ML estimates for materials that may not exist:

crystal	space group	system	functional	result
tetragonal Hf2Li2Sn	P42/mnm	-	ML-r²SCAN	lowest plasmon energy 14.8 eV
monoclinic CrPPt2Sr4	P2/m	-	ML-r²SCAN+rVV10	atomization energy per atom 4.13 eV atom⁻¹
orthorhombic Ag2Cl3Rb	Cmcm	-	ML-r²SCAN+rVV10	elastic modulus 18.2 GPa
orthorhombic HfMn2O8W	Cmmm	-	ML-r²SCAN+U	spontaneous magnetization 0.001 T
orthorhombic GdH2O2Y	Pmc21	at 300 kelvin	ML-r²SCAN	lattice thermal diffusivity αL 6.8 mm²/s
cubic zirconium nitride (100) on a cubic yttrium phosphide (100) substrate	-	-	ML-r²SCAN+rVV10	contact potential -1.85 eV
monoclinic CdMgTe2	Cm	-	ML-r²SCAN+rVV10 shifted to the HSE06 gap	589 nm birefringence 0.0167
orthorhombic Pd3Te	Cmcm	-	ML-r²SCAN	equivalent Debye temperature for the first phonon frequency moment 215 K
Ga3SbSe3	R3m	neutral Se vacancy	ML-r²SCAN	vacancy-induced change in total magnetic moment -0.001 μ_B
TlScF4	C2/c	(13-1) surface	ML-r²SCAN	mean of the two principal surface stresses (tension positive) 0.41 N/m
tetragonal AlRhS13Te4	P4/nnc	-	ML-r²SCAN and HSE06	band center of the strongest IR absorption 307 1/cm
orthorhombic Ca2MgP2	Cmc21	-	ML-r²SCAN	12 component of the elastic stiffness tensor in Voigt notation 36 GPa
Cr3NiSi4	R3m	-	ML-r²SCAN	perceptual lightness L* 74.7
MgBeSiO4	I-4	-	ML-r²SCAN	average phonon frequency 533 1/cm
Hf3RhZn2	P-3m1	-	ML-r²SCAN	rms electron group velocity at EF 3.25 ×10⁵ m/s
rhombohedral Al3H17K4Na2Rb2	R-3m	-	ML-r²SCAN	high-frequency edge of the phonon DOS 1644 1/cm
cubic CsF6Fr2Lu	Fm-3m	-	ML-HSE06	estimated SOC-corrected band gap 7.35 eV
Rh2BiS2	P63/mmc	-	ML-r²SCAN+rVV10	formation energy with SOC -0.39 eV atom⁻¹
orthorhombic Cs2NaSe2Tl	Ibam	-	ML-r²SCAN with spin–orbit coupling	conduction-band spin splitting Δc 0.0 meV
rhombohedral Bi4In11Nb	R-3	-	ML-r²SCAN+rVV10	C_abs/V of a small sphere in water (700–1350 nm) 2.54 μm²/μm³
orthorhombic CaMnSrTe3	Cmcm	-	ML-r²SCAN+rVV10	n-type DOS effective mass 0.73 mₑ
orthorhombic HN2NaSi	Pbcm	-	ML-r²SCAN	vibrational energy at 0 K 134 meV/atom
triclinic C8H14I4O4	P-1	-	ML-r²SCAN+rVV10	energy distance from the lowest conduction band to the next 0.13 eV
monoclinic P4Pa3Ru7	C2/m	-	ML-r²SCAN	elastic modulus 250 GPa